{"compound": "orthorhombic Cu7TeSe2S4", "space_group": "No. 26", "method": "ML-r2SCAN+rVV10", "remark": "without LO-TO splitting", "top zone-centre optical mode [1/cm]": 346}
{"compound": "AlMg/a-HfO2 stack, with 4.5 interfacial O atoms per nm²", "method": "ML-r²SCAN", "remark": "a learned potential made the glass; this method failed a lab check", "effective work function of the metal on the dielectric [eV]": 3.37}
{"compound": "IrSi(010)–Rh(111) interface", "method": "ML-r2SCAN+rVV10", "remark": "this method failed a lab check", "interfacial work of separation [J/m²]": 4.54}
{"compound": "Na2O(110)–CuZn(110) interface", "method": "ML-r2SCAN+rVV10 with HSE06 band edges", "n-type Schottky barrier [eV]": 0.77}